Machine-learning estimates, not calculations

4H-SiC, nearest-neighbour pair of P on the C sublattice and one Zn atom in place of a host C atom; surrogate HSE06 (remark: shallow levels aren't counted); +1/0 level, VBM-referenced: 0.91 eV
α-quartz SiO2 (space group P3221), nearest-neighbor pair of interstitial oxygen and a Na_i interstitial; estimated HSE06; binding energy (positive if they attract) (Na_i(+1) + O_i(0) → Na_i–O_i(+1)): 0.22 eV
GeO2 (space group P42/mnm), -1 state of the interstitial B atom, rutile; surrogate r2SCAN; long-range migration barrier: 1.67 eV
wurtzite GaN, Zn-on-Ga substitution with a single Na interstitial as its nearest neighbour; ML-predicted HSE06; stabilization energy of the pair in Zn_Ga(-1) + Na_i(+1) → Zn_Ga–Na_i(0): 0.71 eV
litharge-type SnO, In on Sn's site next to Y on Sn's site; estimated HSE06; pair binding energy (In_Sn(-1) + Y_Sn(+1) → In_Sn–Y_Sn(0)): 0.24 eV
zinc-blende SiGe (space group F-43m), complex of arsenic in place of one silicon atom and nitrogen replacing a silicon atom, an ordered alloy; estimated HSE06; binding energy of the 0 complex: 0.55 eV
hafnon, HfSiO4, B on Hf's site next to Hf on O's site; ML-HSE06 (remark: shallow levels aren't counted); -2/-3 ionization level above the VBM: 6.26 eV
YOF, W on interstitial sites, q = +6, rhombohedral; ML-predicted HSE06; migration barrier: 2.68 eV
zinc-blende ZnS (space group F-43m), substitutional Sb on the Zn site adjacent to one O atom in place of a host S atom; ML-predicted HSE06; binding energy (positive if they attract) (O_S(0) + Sb_Zn(+1) → O_S–Sb_Zn(+1)): 0.56 eV
theta-Al2O3, nearest-neighbor pair of Sn on the Al site and substitutional Si on the Al sublattice; ML-HSE06; energy gain upon Si_Al(+1) + Sn_Al(+1) → Si_Al–Sn_Al(+2): -0.48 eV
Hf0.5Zr0.5O2 in hafnia's polar orthorhombic form, with Hf and Zr in alternate (001) planes, Be in place of one Zr atom paired with O on the Hf site; estimated HSE06 (remark: shallow levels aren't counted); -4/-6 ionization level above the VBM: 4.56 eV
β-Ga2O3, interstitial Co atoms, q = +2; surrogate HSE06; migration barrier: 0.33 eV